Values estimated by a neural network.

We ran ML-r2SCAN+rVV10 on Rb3NaSm4Te8 [R-3m] and found that its average electron effective mass is 0.48 mₑ.

When tetragonal Sn2HK5N4 [P4/ncc, no. 130] is calculated with ML-r2SCAN+rVV10, the average electron effective mass is 0.43 mₑ.

When tetragonal Fr3TlRhCl10 [P4/mmm, no. 123] is calculated with ML-r2SCAN+rVV10, the average electron effective mass is 9.0 mₑ.

When monoclinic Cs3LiPb2O6 [C2/m, no. 12] is calculated with ML-r²SCAN, the average electron effective mass is 0.45 mₑ.

When orthorhombic SrDy2S4 [Pnma, no. 62] is calculated with ML-r²SCAN, the average electron effective mass is 0.53 mₑ.

When C4H16N10O6S [P-1] is calculated with ML-r2SCAN+rVV10, the average electron effective mass is 9.6 mₑ.

We ran ML-r2SCAN+rVV10 on rhombohedral K2ScGaBr6 [R-3, no. 148] and found that its average electron effective mass is 2.24 mₑ.

When ZnIn2GeN4 [I-4] is calculated with ML-r2SCAN+rVV10, the average electron effective mass is 0.108 mₑ.